Surrogate-model predictions

| compound | space group | case | theory | remark | result |
|---|---|---|---|---|---|
| MgO | Fm-3m | complex of a C_O substitution and a Co interstitial | ML-predicted HSE06 | shallow levels aren't counted | +6/+5 ionization level above the VBM 0.67 eV |
| C-type Y2O3 | - | Ga on O's site next to Hf on Y's site | ML-predicted HSE06 | - | energy gain upon Ga_O(-1) + Hf_Y(-1) → Ga_O–Hf_Y(-2) 0.86 eV |
| C | Fd-3m | single C interstitial and Si occupying one C site on neighbouring sites | estimated HSE06 | - | binding energy (attraction positive) for Si_C(0) + C_i(-1) → Si_C–C_i(-1) 2.11 eV |
| 4H-SiC | P63mc | Ti on Si's site next to vanadium (V, which isn't a vacancy) on Si's site | estimated HSE06 | - | binding energy (positive if they attract) (Ti_Si(0) + vanadium_Si(+1) → Ti_Si–vanadium_Si(+1)) 0.19 eV |
| ZB InP | - | nearest-neighbor pair of an extra, interstitial F atom and substitutional As on the In sublattice | ML-estimated HSE06 | - | energy gain upon As_In(+2) + F_i(-1) → As_In–F_i(+1) 0.92 eV |
| polar orthorhombic HfO2 | - | nearest-neighbor pair of a hydrogen interstitial and tungsten at a hafnium site | surrogate HSE06 | - | neutral complex dissociation energy 1.81 eV |
| diamond cubic Si | Fd-3m | Co_i-F_i complex | surrogate HSE06 | - | binding energy (positive if they attract) (between neutral defects) 1.57 eV |
| h-BN | P63/mmc | Ga on B's site next to Na on B's site | surrogate HSE06 | - | binding energy (Fermi level at the conduction band's bottom) -0.44 eV |